Surrogate-model predictions

ML-estimated r2SCAN predicts that Na_Ga–V_Ga pair in the -5 charge state in wurtzite GaN has a migration barrier of 2.23 eV.